Values estimated by a neural network for known or invented materials:

According to ML-r2SCAN shifted to the HSE06 gap, Y4O2Se3F2 (P-3m1) has an E_onset (direct absorption, α = 1/μm) of 3.51 eV.

According to ML-r2SCAN meta-GGA, Mn10Nb5Si6B6 (P3m1) has an average acoustic velocity of 4.81 km/s.

According to ML-r2SCAN meta-GGA, Fe4SiNiSnPt (F-43m) has an imaginary part of the interband dielectric function at 3 eV of 11.5.

According to ML-r2SCAN meta-GGA, CoNi3 (Pm-3m) has a bulk modulus of elasticity of 216 GPa.